* W(110) on RuO2(100) (rutile structure): ML-r2SCAN+rVV10 (remark: this method failed a lab check) work of separation 4.52 J/m²